Surrogate-model predictions

Task: estimate the estimated r2SCAN+rVV10 result for the beryllium oxide (10−10)/palladium(001) interface (remark: this method failed a lab check: a work of adhesion's change between two substrates).
Answer: work of separation 0.9 J m-2

Q: What does estimated r2SCAN+rVV10 give for α-Pa(110) grown on delafossite PtCoO2(01-12)?
A: The work of separation is 4.39 J m-2.

Task: estimate the estimated r2SCAN+rVV10 result for tetragonal barium orthostannate (001) grown on cubic rubidium auride (110).
Answer: work of separation 0.43 J m-2

Task: estimate the estimated r2SCAN+rVV10 result for Pm-3m FeNi3(100) on Fm-3m RbH(110) (remark: this method failed a lab check: work of separation).
Answer: work of separation 1.09 J m-2

Q: What does estimated r2SCAN+rVV10 give for cubic Ir3Ge7(100) grown on tetragonal Bi2OS2(001) (remark: this method failed a lab check: work of separation)?
A: The work of separation is 0.63 J m-2.

Task: estimate the estimated r2SCAN+rVV10 result for Cmcm SrSn(010) on P-6m2 LiPd(10-11).
Answer: work of separation 1.2 J m-2

Task: estimate the estimated r2SCAN+rVV10 result for cubic SrHg(100) grown on PbFCl-type lanthanum fluorosulfide (001) (remark: this method failed a lab check: work of separation).
Answer: work of separation 1.11 J m-2

Task: estimate the estimated r2SCAN+rVV10 result for L12 NbRh3(110) grown on tetragonal NbPd3(112).
Answer: work of separation 4.15 J m-2

Q: What does estimated r2SCAN+rVV10 give for Pm-3m Ti3InN(100) on P213 RuGe(100) (remark: this method failed a lab check: work of separation)?
A: The work of separation is 3.52 J m-2.

Task: estimate the estimated r2SCAN+rVV10 result for cubic lanthanum(100) grown on hexagonal SrCuAs(10-10) (remark: this method failed a lab check: work of separation).
Answer: work of separation 1.55 J m-2

Task: estimate the estimated r2SCAN+rVV10 result for orthorhombic platinum digermanide (110) grown on fcc platinum(100).
Answer: work of separation 3.77 J m-2

Task: estimate the estimated r2SCAN+rVV10 result for Pm-3n Nb3Au(100) on P4/mmm PdHg(101).
Answer: work of separation 2.85 J m-2

Task: estimate the estimated r2SCAN+rVV10 result for orthorhombic platinum silicide (101) grown on trigonal SrMg2Sb2(10-11) (remark: this method failed a lab check: work of separation).
Answer: work of separation 1.23 J m-2

Q: What does estimated r2SCAN+rVV10 give for Pnma FeB(001) on I41/amd Sn(100)?
A: The work of separation is 2.04 J m-2.

Task: estimate the estimated r2SCAN+rVV10 result for hexagonal cobalt(10-11) grown on layered lithium niobite (0001) (remark: this method failed a lab check: work of separation).
Answer: work of separation 1.01 J m-2

Q: What does estimated r2SCAN+rVV10 give for rhombohedral alumina(0001) grown on trigonal praseodymium oxysulfide (0001)?
A: The work of separation is 1.81 J m-2.